Properties predicted by machine learning:

Calculations on B0.6Nb0.4O1.9 in contact with InAs with ML-r²SCAN with hybrid band edges (remark: a learned potential made the glass; this method failed a lab check) yield a conduction band offset Ec(B0.6Nb0.4O1.9) − Ec(InAs) of 2.5 eV.
Calculations on CaMnZnP2 (space group P1) with ML-HSE06 yield an electronic dielectric constant of 10.
With ML-HSE06, we obtain for IrLuSb (space group P21/c) an estimated band-gap energy of 0.0 eV.
With an ML model of the study of adsorption in HSE06 (starting from r²SCAN's structures), we obtain for PdB(112) surface (space group I41/amd) a H adsorption energy (HSE06) of -0.5 eV.